Estimates, from a fitted model

ThPt3, ML-estimated formation enthalpy: -1.0 eV/atom (RT)